# Surrogate-model predictions for possibly hypothetical materials (not first-principles results)

We ran ML-DFT-r2SCAN on BeZnP$_{4}$ (space group P2$_{1}$2$_{1}$2$_{1}$) and found that its incompressibility is 82 GPa.
When Na$_{5}$Mg$_{2}$TcO$_{8}$ (space group C222) is calculated with ML-r2SCAN0, the predicted bandgap energy is 3.7 eV.
When Al on Pt's site in Al4PtO7 (space group Pmn21) is calculated with ML-r2SCAN with HSE06 band edges (remark: further charges may be stable), the (0/−) thermodynamic transition level above the valence band edge is 3.4 eV.
When Mg$_{2}$NbBO$_{6}$ (space group Pnma) (at 300 kelvin) is calculated with ML-r2SCAN+U, the lattice thermal conductivity κ$_{pure}$ of isotopically pure material is 8 W/(m·K).
When KMnPd5Se4 (space group P42/mcm) is calculated with ML-DFT-r2SCAN, the predicted bandgap energy is 0.0 eV.
We ran ML-DFT-HSE06 on Na$_{3}$CrF$_{6}$ (space group Pna2$_{1}$) and found that its ion-clamped dielectric constant is 2.0.
We ran ML-DFT-HSE06 on LaGa$_{4}$SbO$_{9}$ (space group C2) and found that its ion-clamped dielectric constant is 3.5.
We ran ML-r2SCAN+rVV10 on bilayer PtTeSe (remark: this method failed a lab check) and found that its work of adhesion (W$_{ad}$) is 0.39 J/m^2.
We ran ML-DFT-r2SCAN on the interface between Bi$_{3}$In and amorphous HfSiO$_{4}$ (remark: a learned potential made the glass) and found that its unrelaxed W$_{sep}$ is 0.2 J/m^2.
When the (001) surface plane of Pd$_{5}$Pt$_{5}$Se$_{4}$S$_{4}$ (space group P2$_{1}$/c) is calculated with ML-RPBE, the adsorption energy of atomic carbon at the GGA-RPBE level is 3.7 eV.
When ML GaS in contact with VTe$_{2}$ is calculated with ML-r2SCAN+rVV10, the unrelaxed work of adhesion is 0.3 J/m^2.
When the Hg impurity in Ag at T = 850 K is calculated with ML-DFT-r2SCAN, the free energy of grain boundary segregation is -0.1 eV.